Surrogate-model predictions

estimated DFT-HSE06 run on monoclinic HfO2 [P21/c], Ni on Hf's site next to interstitial F (remark: shallow levels aren't counted) finished: charge-state transition level (0/−1) referenced to the VBM = 1.36 eV
estimated DFT-HSE06 run on zincblende SiC, (Te_C–Be_Si) defect complex finished: complex binding energy (neutral defects, energy released on pairing) = 6.1 eV